A fitted model's guesses (not calculations)

BaTlInOsO6 [P-1] | ML-r²SCAN | electron band mass 4 m_0
BeTl2Cd2ReBiO11 [C2/c] | ML-r²SCAN | electron band mass 0.8 m_0
Ba5Bi2O2 [C2/m] | ML-r2SCAN+rVV10 | electron band mass 0.7 m_0
Ca3AsN [P1] | ML-r2SCAN+rVV10 | electron band mass 0.4 m_0
CuInSb2Se5 [Cmc21] | ML-r²SCAN | electron band mass 0.27 m_0
YGa8V7O24 [P-3m1] | ML-r2SCAN+U | electron band mass 10 m_0
CoSnF6 [Fm-3m] | ML-r²SCAN | electron band mass 0.6 m_0
CsLiHfSe3 [P2_1/m] | ML-r2SCAN+rVV10 | electron band mass 0.7 m_0